Properties predicted by machine learning for materials that may not exist:

ML-DFT (r2SCAN) run on melt-quenched amorphous Si0.44Mg0.38Al0.18O1.53 (remark: a learned potential made the glass) finished: energy of formation per atom = -3.0 eV/atom
ML-r2SCAN+D3 run on amorphous Ge29Sb9Se62 (remark: a learned potential made the glass) finished: energy of formation per atom = -0.2 eV/atom
ML-DFT (r2SCAN) run on melt-quenched amorphous Si0.7Y0.26Al0.04O1.85 (remark: a learned potential made the glass) finished: energy of formation per atom = -3.1 eV/atom
ML-r2SCAN+D3 run on melt-quenched amorphous Se0.61Te0.23Sb0.16 (remark: a learned potential made the glass) finished: energy of formation per atom = 0.0 eV/atom
ML-DFT (r2SCAN) run on amorphous Al60Sb40 oxide (remark: a learned potential made the glass) finished: energy of formation per atom = -2.5 eV/atom
ML-r2SCAN+D3 run on melt-quenched amorphous Se0.74Sb0.15Ge0.11 (remark: a learned potential made the glass) finished: energy of formation per atom = -0.1 eV/atom
ML-DFT (r2SCAN) run on a-SiLaMgOx (Si:La:Mg = 86:7:7) (remark: a learned potential made the glass) finished: energy of formation per atom = -3.0 eV/atom
ML-r2SCAN+D3 run on melt-quenched amorphous S0.56Si0.27Ge0.17 (remark: a learned potential made the glass) finished: energy of formation per atom = -0.4 eV/atom
ML-DFT (r2SCAN) run on melt-quenched amorphous Ge0.7Mg0.3O1.7 (remark: a learned potential made the glass) finished: energy of formation per atom = -2.3 eV/atom
ML-DFT (r2SCAN) run on melt-quenched amorphous silicon tantalum magnesium oxynitride (Si0.81Ta0.12Mg0.07O1.447N0.362) (remark: a learned potential made the glass) finished: energy of formation per atom = -2.5 eV/atom
ML-DFT (r2SCAN) run on melt-quenched amorphous aluminum silicon scandium titanium oxynitride (Al0.53Si0.39Sc0.04Ti0.04O1.205N0.34) (remark: a learned potential made the glass) finished: energy of formation per atom = -2.6 eV/atom
ML-DFT (r2SCAN) run on melt-quenched amorphous Y0.66Si0.34O1.67 (remark: a learned potential made the glass) finished: energy of formation per atom = -3.5 eV/atom
ML-r2SCAN+D3 run on melt-quenched amorphous Te0.47Sb0.3As0.12Se0.11 (remark: a learned potential made the glass) finished: energy of formation per atom = 0.0 eV/atom
ML-DFT (r2SCAN) run on amorphous Y41As38Al21 oxide (remark: a learned potential made the glass) finished: energy of formation per atom = -3.0 eV/atom
ML-DFT (r2SCAN) run on amorphous Mg54Ga29Sr17 oxide (remark: a learned potential made the glass) finished: energy of formation per atom = -2.7 eV/atom
ML-r2SCAN+D3 run on amorphous Ge19As6S75 (remark: a learned potential made the glass) finished: energy of formation per atom = -0.1 eV/atom